Neural-network predictions.

formula	symmetry	case	functional	result
CaGe2	P-3m1	(01-11) surface	ML-BEEF-vdW, on RPBE's structures	O adsorption energy (BEEF-vdW) -1.05 eV
orthorhombic ScTa6Ge (001)	Pmma	-	ML-r²SCAN	E_ads of CH3 (r2SCAN) -0.16 eV
cubic Mg2NiCu (100)	Fm-3m	-	an ML model of the study of adsorption in HSE06 (starting from r2SCAN's structures)	E_ads of CO (HSE06) -1.53 eV
orthorhombic Dy3As5S (001)	Pmmn	-	ML-RPBE	energy of hydrogen adsorption with the revised Perdew–Burke–Ernzerhof (RPBE) functional 0.12 eV
cubic Cu3Pd (100)	Pm-3m	-	an ML model of the study of adsorption in HSE06+D4 (starting from r2SCAN's structures)	sulfur adsorption energy E_ads at the HSE06-D4 level -1.87 eV
hexagonal ordered Hf1.2Zr0.8Co3Mo (11-20)	P63/mmc	-	ML-RPBE	energy of hydrogen adsorption with the revised Perdew–Burke–Ernzerhof (RPBE) functional -0.84 eV
tetragonal ScNiCu2 (101)	I4/mmm	-	ML-RPBE	RPBE adsorption energy of OH -1.57 eV
orthorhombic CaScCu4 (011)	Imm2	-	ML-RPBE	energy of oxygen adsorption with the revised Perdew–Burke–Ernzerhof (RPBE) functional -1.85 eV
monoclinic RuTa5Se8 (101)	P2/m	-	ML-RPBE	RPBE adsorption energy of OH -0.93 eV
rhombohedral YSc2Cu9 (10-14)	R-3m	-	ML-RPBE	energy of hydrogen adsorption with the revised Perdew–Burke–Ernzerhof (RPBE) functional -0.54 eV
V9Ag7	Pm-3m	(100) surface	an ML model of the study of adsorption in HSE06+D4 (starting from r2SCAN+rVV10's structures)	HSE06-D4 adsorption energy of CO -2.32 eV
monoclinic RhP2 (100)	C2/c	-	an ML model of the study of adsorption in HSE06+D4 (starting from r2SCAN's structures)	hydrogen adsorption energy E_ads at the HSE06-D4 level -0.53 eV
cubic LiCo5S8 (111)	F-43m	-	an ML model of the study of adsorption in HSE06 (starting from r2SCAN's structures)	HSE06 ΔE_ads(H) -0.40 eV
rhombohedral Ba3Pt7In2 (10-10)	R-3m	-	ML-r²SCAN	DFT-r2SCAN adsorption energy of atomic hydrogen -0.91 eV
orthorhombic Y2Mg4Sc2CoNi9 (101)	Immm	-	ML-RPBE	RPBE adsorption energy of OOH 1.95 eV
orthorhombic Mn3Ni (130)	Cmcm	-	ML-r²SCAN	DFT-r2SCAN adsorption energy of atomic fluorine -1.48 eV
monoclinic SrInSi (20-1)	C2/m	-	ML-RPBE	energy of hydrogen adsorption with the revised Perdew–Burke–Ernzerhof (RPBE) functional -0.03 eV
tetragonal BaNaCu2Sn2BiS8 (110)	P4mm	-	ML-RPBE	energy of hydrogen adsorption with the revised Perdew–Burke–Ernzerhof (RPBE) functional -0.20 eV
Mn2Tc2Ge3C	P63/mmc	(10-10) surface	an ML model of the study of adsorption in HSE06 (starting from r2SCAN+rVV10's structures)	HSE06 ΔE_ads(S) -1.38 eV
hexagonal Zr3GeN2 (10-10)	P63/mmc	-	ML-RPBE	RPBE adsorption energy of CO -1.01 eV
hexagonal Ta3Ti2Ge3 (0001)	P63/mcm	-	an ML model of the study of adsorption in HSE06+D4 (starting from r2SCAN's structures)	sulfur adsorption energy E_ads at the HSE06-D4 level -3.51 eV
orthorhombic Ta5N6 (001)	Immm	-	ML-RPBE	energy of oxygen adsorption with the revised Perdew–Burke–Ernzerhof (RPBE) functional -1.08 eV
rhombohedral YSc3Ni4 (0001)	R-3m	-	ML-r²SCAN	DFT-r2SCAN adsorption energy of atomic hydrogen -0.81 eV
cubic ScSb2Al (110)	Fm-3m	-	ML-RPBE	energy of hydrogen adsorption with the revised Perdew–Burke–Ernzerhof (RPBE) functional 0.08 eV